Surrogate-model predictions

With surrogate HSE06, we obtain for the Cu–W complex (Cu$_{\mathrm{i}}$–W$_{\mathrm{Hf}}$) in m-HfO$_{2}$ a pairing energy for Fermi level at the conduction band minimum (energy released on pairing) of 0.7 eV. With ML-HSE06, we obtain for the Fe–Si complex (Fe$_{\mathrm{i}}$–Si$_{\mathrm{Zr}}$) in m-ZrO$_{2}$ a pairing energy for (Si$_{\mathrm{Zr}}$-Fe$_{\mathrm{i}}$)$^{-2}$ from Si$_{\mathrm{Zr}}^{-2}$ + Fe$_{\mathrm{i}}^{0}$ (energy released on pairing) of 1 eV. With ML-estimated HSE06, we obtain for the Sn–B complex (SnAl–BAl) in AlN a pairing energy for (B$_{\mathrm{Al}}$-Sn$_{\mathrm{Al}}$)$^{-1}$ from B$_{\mathrm{Al}}^{0}$ + Sn$_{\mathrm{Al}}^{-1}$ (energy released on pairing) of 0.72 eV. With ML-predicted HSE06, we obtain for the Cl–Ca complex (Cl$_{\mathrm{i}}$–Ca$_{\mathrm{Sr}}$) in tetragonal TiSrO$_{3}$ [I4/mcm, #140] a pairing energy for neutral defects (energy released on pairing) of 0.08 eV.